Rough figures, taken from calculations and perturbed at random

Calculations on the complex formed by a phosphorus antisite on the indium site and indium-site zinc in zinc-blende indium phosphide with approximate HSE06 yield a transition level ε(-/0) measured from the VBM of 1.22 eV.